Estimates, from a fitted model

ML-estimated bulk modulus [GPa]:
rhombohedral fluorine (F) (R3̄m) 4.15
calcium diboride (CaB₂) 120
Ta₃Zn₃Ge (tantalum zinc germanide) 171
Pd₂Se (palladium selenide) 131
Mn₃B₂ (manganese boride) 216
orthorhombic Fe₄Ir₂O₉H₂ (Cmc2₁) 167
I₃H₆N 10.2
Mg2HoAsO6 134
Ca6Na3V9Mo 37.2
tetragonal Fe₁.₄₁Ni₁.₅₉P (iron nickel phosphide) (I4̄) 181
NaRhSi₂O₆ 117
TbGdO3 146
CePd₂In₂ intermetallic 87
Ru₃C (ruthenium carbide) 309
TaGaCPt 236
Pt3N4 202
Pb0.96Gd1.04Pd 85
TmBAl 113
Ru(IO3)3 36.2
CsPb2I5 10.5
hexagonal Ta₃C₁₂Rh₅ (P6̄2m) 233
AsSF3 11.0
Ti₄Er₂N₆C 222
Mg0.6Cd0.4O 148